Learned estimates of DFT results for real and hypothetical materials (not calculations)

Rh [Fm-3m], dilute Cr solute
functional: ML-DFT-r2SCAN
heat of solution with respect to the pure elemental solute: -0.6 eV

wolfram [Im-3m], dilute-limit Mg incorporation
functional: ML-DFT-r2SCAN
heat of solution with respect to the pure elemental solute: 1.3 eV

Ni [Pm-3n], dilute Sc solute
functional: ML-DFT-r2SCAN
heat of solution with respect to the pure elemental solute: -0.9 eV

Bi [R-3m], dilute Si solute
functional: ML-r2SCAN+rVV10
heat of solution with respect to the pure elemental solute: 1.2 eV

elemental gallium [P63/mmc], dilute-limit Pt incorporation
functional: ML-DFT-r2SCAN
heat of solution with respect to the pure elemental solute: -1.1 eV

arsenic [R-3m], dilute-limit Pt incorporation
functional: ML-r2SCAN+rVV10
heat of solution with respect to the pure elemental solute: 0.0 eV

iridium [Fm-3m], dilute-limit Ti incorporation
functional: ML-DFT-r2SCAN
heat of solution with respect to the pure elemental solute: -2.9 eV

palladium [Fm-3m], dilute-limit Sn incorporation
functional: ML-DFT-r2SCAN
heat of solution with respect to the pure elemental solute: -2.0 eV

bcc cobalt metal, dilute-limit Pt incorporation
functional: ML-DFT-r2SCAN
heat of solution with respect to the pure elemental solute: 0.0 eV

lanthanum metal [Im-3m], dilute-limit Sc incorporation
functional: ML-DFT-r2SCAN
heat of solution with respect to the pure elemental solute: 0.4 eV

Au [P63/mmc], dilute Rh solute
functional: ML-DFT-r2SCAN
heat of solution with respect to the pure elemental solute: 0.6 eV

calcium metal [Im-3m], dilute-limit Y incorporation
functional: ML-DFT-r2SCAN
heat of solution with respect to the pure elemental solute: 0.8 eV

C [P63/mmc], dilute Ir solute
functional: ML-r2SCAN+rVV10
heat of solution with respect to the pure elemental solute: 5.6 eV

bcc vanadium metal, dilute-limit Ba incorporation
functional: ML-DFT-r2SCAN
heat of solution with respect to the pure elemental solute: 5.4 eV

elemental tin [I41/amd], dilute-limit La incorporation
functional: ML-DFT-r2SCAN
heat of solution with respect to the pure elemental solute: -1.6 eV

Al [Fm-3m], dilute Ru solute
functional: ML-DFT-r2SCAN
heat of solution with respect to the pure elemental solute: -1.8 eV